The following values are all machine-learning estimates of the named functional's results, rather than calculations or measurements. Some random noise has been added.

In the estimated r2SCAN description of the TaS2 (relaxed from COD 9007815)/Si(001) interface with the Ni interstitial (remark: an idealized interface), the interfacial segregation energy is -1.2 eV.
Q: What is the estimated r2SCAN segregation energy (negative when the best interface site is more stable than a site inside the semiconductor) for an interstitial S atom at the interface between MoSi2 (MoSi2 type) and Ge(110) (remark: an idealized interface)? A: about -1.7 eV.
The entry for the Cr interstitial at an interface site in the ZrGe/SiGe(110) stack (remark: an idealized interface) records the estimated r2SCAN best-site segregation energy as -2.17 eV.
In estimated r2SCAN, the segregation energy (negative when the best interface site is more stable than a site inside the semiconductor) associated with substitutional Ge at the Si(001) face beneath a layer of VGe2 (CrSi2 type) (remark: an idealized interface) is 0.12 eV.
We consider an extra Pd atom between lattice sites at the interface of Si(110) with an overlayer of VN (remark: an idealized interface), for which the estimated r2SCAN interface segregation energy (referenced to the dopant inside the semiconductor, negative if the best interface site attracts it) is -1.1 eV.
For the dopant segregation energy of an extra vanadium atom between lattice sites at an interface site in the TaGe2 (CrSi2 type)/Si(110) stack (remark: an idealized interface), estimated r2SCAN yields -2.6 eV.
Within the estimated r2SCAN approximation, the interface segregation energy for an extra Mn atom between lattice sites at the interface of VN on Si(110) (remark: an idealized interface) takes the value -1.46 eV.
The short answer is that the estimated r2SCAN segregation energy (minimum dopant energy over interface sites minus its energy within the semiconductor) for the ScSb/Si(001) heterointerface hosting the Ta_i defect (remark: an idealized interface) is about -2.16 eV.
Checked the estimated r2SCAN segregation energy per dopant atom for substitutional Sn on the Si site where V meets Si(110) (remark: an idealized interface) and got -0.46 eV.
When a substitutional B atom at an interface site in the ZrGe2/Si(001) stack (remark: an idealized interface) is treated with estimated r2SCAN, the solute segregation energy (energy with the dopant at its preferred interface site less that with it in the semiconductor) is -0.85 eV.
For the segregation energy (best interface site versus semiconductor bulk, negative values favour pile-up) for an interstitial O atom at the interface between EuSi2 and Si(001) (remark: an idealized interface), the estimated r2SCAN value is -2.1 eV.
